Estimated by a model fitted to DFT

1. ZnO, mobile interstitial Al with charge +1, wurtzite: ML-estimated r2SCAN migration barrier 1.12 eV
2. CdTe, Y on Cd moving with a neighbouring V_Cd carrying total charge -1, zinc-blende: ML-estimated r2SCAN migration energy 1.25 eV
3. GaN (P63mc), Mo migration by the vacancy mechanism, wurtzite, on Ga's site, paired with a vacancy of Ga, charge 0: ML-estimated r2SCAN activation energy for migration 2.76 eV